Surrogate-model predictions (not first-principles results)

amorphous Ta52W48 oxide
functional: ML-r²SCAN+rVV10
remark: a learned potential made the glass
Young's modulus E: 56 GPa